# Properties predicted by machine learning for materials that may not exist (not simulated directly)

1. RuSb2(010) with an InSb(110) overlayer, coincidence cell 3: ML-r²SCAN+rVV10 shortest distance across 2.77 Å
2. MgCu2(111) with a CsO(011) overlayer: ML-r²SCAN+rVV10 shortest distance across 3.46 Å
3. R-3m CdCl2(0001) on R-3 Y6WO12(10-11): ML-r²SCAN+rVV10 shortest distance across 2.58 Å
4. Ta2N(10-10) with a Nb3Te(110) overlayer: ML-r²SCAN+rVV10 shortest distance across 2.17 Å
5. CuInSe2(110) with a NdRhO3(001) overlayer: ML-r²SCAN+rVV10 shortest distance across 2.02 Å
6. MgO(100) with a TiO(20-1) overlayer: ML-r²SCAN+rVV10 shortest distance across 2.09 Å
7. Cm AlGa3N4(010) [wurtzite (11-20)] on F-43m InP(110): ML-r²SCAN+rVV10 shortest distance across 2.09 Å
8. V2O5(001) with a Pt2Si(101) overlayer: ML-r²SCAN+rVV10 shortest distance across 1.95 Å
9. MgSe(100) with a cubic CdSe(110) overlayer: ML-r²SCAN+rVV10 shortest distance across 2.72 Å
10. C2/m TaTe2(20-1) on P42/nmc HfO2(001): ML-r²SCAN+rVV10 shortest distance across 3.28 Å
11. P-1 Te3SeO8(001) on I4/mmm SrO2(001): ML-r²SCAN+rVV10 shortest distance across 2.66 Å
12. La2Pd2O5(110) with an Y2Ge2O7(100) overlayer: ML-r²SCAN+rVV10 shortest distance across 2.06 Å